| formula | method | unrelaxed W_sep [J m-2] |
|---|---|---|
| Ti2CCl2–1L-MoS2 interface | ML-r2SCAN+rVV10 | 0.3 |
| TaSe2–1L-BiOBr interface | ML-r2SCAN+rVV10 | 0.2 |
| 1T-TaS2–1L-PtS2 interface | ML-r2SCAN+rVV10 | 0.3 |
| Sb(0001)–1L-SnS interface | ML-r2SCAN+rVV10 | 0.3 |
| Pd(100)–1L-BiOBr interface | ML-r2SCAN+rVV10 | 0.8 |
| HfTe2–1L-antimonene interface | ML-r2SCAN+rVV10 | 0.2 |
| Sc(0001)–1L-HfSe2 interface | ML-r2SCAN+rVV10 | 2.1 |
| CoSi2(110)–1L-ZrSe2 interface | ML-r2SCAN+rVV10 | 0.8 |
| monolayer MoSSe (Se side down) on Sn(101) | ML-r2SCAN+rVV10 | 0.4 |
| Pd(110)–1L-SnS2 interface | ML-r2SCAN+rVV10 | 2.0 |
| Al(111)–1L-PtS2 interface | ML-r2SCAN+rVV10 | 0.8 |
| As(01-12)–1L-ZrNCl interface | ML-r2SCAN+rVV10 | 0.3 |
| monolayer PtTe2 on NiSi2(111) | ML-r2SCAN+rVV10 | 0.8 |
| Al(111)–1L-HfSe2 interface | ML-r2SCAN+rVV10 | 0.5 |
| TiS2–1L-ZrSe3 interface | ML-r2SCAN+rVV10 | 0.3 |
| Mo(111)–1L-MoSSe (S side down) interface | ML-r2SCAN+rVV10 | 2.4 |
| Cd(10-10)–1L-PtSe2 interface | ML-r2SCAN+rVV10 | 0.5 |
| monolayer SnO on Nb2CS2 | ML-r2SCAN+rVV10 | 0.3 |
| As(0001)–1L-Bi2Se3 interface | ML-r2SCAN+rVV10 | 0.3 |
| monolayer Bi2Se3 on CuZn(110) | ML-r2SCAN+rVV10 | 1.0 |
| monolayer GaTe on HfTe2 | ML-r2SCAN+rVV10 | 0.2 |
| monolayer HfS2 on Rh(111) | ML-r2SCAN+rVV10 | 1.6 |
| HfTe2–1L-GeS interface | ML-r2SCAN+rVV10 | 0.3 |
| 1T-TaS2–1L-WSe2 interface | ML-r2SCAN+rVV10 | 0.3 |
| monolayer WS2 on Rh(110) | ML-r2SCAN+rVV10 | 1.7 |
| graphite–1L-BiOI interface | ML-r2SCAN+rVV10 | 0.3 |
| Ti2CCl2–1L-InSe interface | ML-r2SCAN+rVV10 | 0.2 |
| MoSi2(110)–1L-HfS2 interface | ML-r2SCAN+rVV10 | 0.8 |
| Ti3C2Cl2–1L-SnO interface | ML-r2SCAN+rVV10 | 0.2 |
| Bi(0001)–1L-phosphorene interface | ML-r2SCAN+rVV10 | 0.4 |
| Os(10-10)–1L-BiOI interface | ML-r2SCAN+rVV10 | 0.8 |
| Ir(110)–1L-ZrNCl interface | ML-r2SCAN+rVV10 | 0.6 |